Machine-learning estimates for known or invented materials:

formula  space group  theory  result
trigonal La₂O₂S (0001) deposited on orthorhombic Sr₃GeO (010)  -  ML-r2SCAN+rVV10 with HSE06 band edges  conduction offset (film less substrate) -0.04 eV
Na2Zr(OH)6  R-3  ML-r2SCAN+rVV10  hole mass (in the ab plane) 6.3 m_e
LaNbGe₂IrPd₅Au₇  P-31m  ML-DFT (r2SCAN)  resistivity times mean free path along worst axis 32.1 ×10⁻¹⁶ Ω m²
Ru (0001) on rock salt-type CaO (110)  -  ML-r2SCAN+rVV10  spacing 2.30 Å
Sn3GeS4  R3  ML-r2SCAN+rVV10  cohesive energy 3.73 eV/atom
LaY3ScRhO9  R-3m  ML-DFT (r2SCAN)  elastic constant (C33) 248 GPa
Pt₅ZrSb  P4/mmm  ML-DFT (r2SCAN)  reflectance (550 nm) 59.7 %
Ca4Cu2C4SeO13  Cm  ML-DFT (r2SCAN)  electronic polarisability 32.8 Å³ per formula unit
Er2Hf15TiSeS2O34  P-3m1  ML-DFT (r2SCAN)  electron polaron binding 250 meV
Pd₄AgCo₂YLa₈  P2₁/m  ML-DFT (r2SCAN)  lowest plasma frequency 1.82 eV
Ce3TiTe4S  R3m  ML-r2SCAN+rVV10  width of hyperbolic range 0.000 eV
NiCaF₄  Cmc2₁  ML-DFT (r2SCAN)  lead of parallel spins over the best other order -27 meV per magnetic atom